This document contains no calculations or measurements, only machine-learned estimates of what each named method would give. Some random noise has been added.

According to ML-estimated r2SCAN+rVV10, the separation energy per unit area (after relaxation, impurity kept on the side that minimizes the energy) for the Ni (111)/ZnAl2O4 (001) interface with oxygen impurities at 6.2e14 cm⁻² (remark: this method failed a lab check: a work of adhesion's change between two substrates) equals 1.2 J m-2.
The ML-estimated HSE06 E$_{b}$ (neutral defects, positive means attraction) for As on O's site next to vanadium on Ce's site in ceria (CeO2) (Fm-3m) is 4.67 eV.
Next is Pt on Si's site next to vanadium on Si's site in 3C-SiC (F-43m), where ML-estimated HSE06 puts the binding energy (positive if they attract) (between neutral defects) at 2.73 eV.
For the binding energy (positive if they attract) (between neutral defects) for a pair made of a selenium atom occupying an oxygen lattice site and a rhenium atom occupying a silicon lattice site in zircon-type hafnium(IV) silicate, the ML-estimated HSE06 value is 2.0 eV.
For C on N's site next to interstitial Ta in wurtzite GaN (P63mc), we find the ML-estimated HSE06 complex binding energy (positive = bound) for neutral pair from neutral constituents to be 4.0 eV.
ML-estimated HSE06 predicts the E_b for neutral defects (positive means attraction) for the complex formed by an As substitutional and an interstitial Hf atom in diamond cubic silicon to be 0.70 eV.
ML-estimated r2SCAN predicts the work of separation for Bi (0001) deposited over 7.9 atoms/nm² of carbon on NiSi (111) (remark: not checked against measurements) to be 0.30 J m-2.
Within the ML-estimated r2SCAN approximation, the dopant segregation energy (positive if the dopant prefers the semiconductor interior to every interface site) for CuGa2 (relaxed from COD 1524302) on Si (111) with an extra hydrogen atom between lattice sites at the interface (remark: an idealized interface) takes the value -0.62 eV.
System: the Cu (111)/Si-terminated La2SiO5 (010) junction incorporating carbon at a coverage of 1/4 ML (remark: this method failed a lab check: a work of adhesion's change between two substrates); functional: ML-estimated r2SCAN+rVV10; film-substrate work of separation (including relaxation, with the impurity remaining on the surface where it is more stable): 1.1 J m-2.
The short answer is that the ML-estimated HSE06 binding energy of the complex (> 0 is attractive) for neutral pair from neutral constituents for a Se dopant on a P site next to Co at an interstitial site in zinc-blende InP (#216) is 0.5 eV.
The ML-estimated r2SCAN result for the interface segregation energy (referenced to the dopant inside the semiconductor, negative if the best interface site attracts it) of fluorine at an interstitial site at the buried interface of CoSi-covered SiGe (001) (remark: an idealized interface) is -1.37 eV.
Question: For an interstitial zirconium atom at the Si (001) face beneath a layer of LaB6 (remark: an idealized interface), what is the dopant segregation energy in ML-estimated r2SCAN? Answer: about -2.5 eV.
Applied to an interface between Zr3Si2 (U3Si2 type) and Ge (111) containing one boron atom in an interstitial position (remark: an idealized interface), ML-estimated r2SCAN gives the segregation energy (minimum dopant energy over interface sites minus its energy within the semiconductor) as about -3.74 eV.
